CaAsO2I [P21/m, no. 11] was studied in ML-r2SCAN meta-GGA, where its effective mass of holes equals 1.07 mₑ.